Estimates, from a fitted model

For each compound: ML-estimated H_V [GPa]; ML-estimated rigidity [GPa]; ML-estimated mean atomic volume [Å³]; ML-estimated Debye temperature θ_D [K]; ML-estimated highest phonon frequency [THz]
La2Ni21B6 is 10, 82, 11.0, 423, 17.2
AlB2Ti2 is 13, 143, 11.5, 827, 22.8
B6Mn23 is 12, 111, 10.3, 544, 17.9
Au0.1Ti0.9C0.93 is 27, 168, 10.6, 805, 21.5
PbSiTm is 2.4, 32.4, 23, 213, 9.32
Er2S7Sn2 is 3.3, 33.2, 22, 281, 10.7
Cu1.1Pt0.83Pd0.133Eu0.007Bi0.97S2.96 is 1.5, 22.5, 20, 212, 10.4
Sb2Sr2Yb is 2.5, 23.8, 34, 197, 4.53
BaSiS3 is 2.2, 15.4, 26, 238, 18.4
HfN5NbNiTaTi is 16, 150, 10.5, 538, 20.2
B2Ni5Si is 11, 88, 9.6, 470, 19.5
La2Zn3S6 is 2.6, 32.8, 21, 300, 10.9
Co1.3Cr0.7FeGe (Fm-3m) is 6.6, 80, 11.8, 391, 8.12
La3Ni6P5 is 6.0, 65, 15.6, 409, 9.74
Fe0.92Ni0.08As (Pnma) is 6.9, 80, 13.9, 410, 9.50
Ag2NCl0.3F0.7O3 is 0.67, 7.4, 14.0, 163, 38.6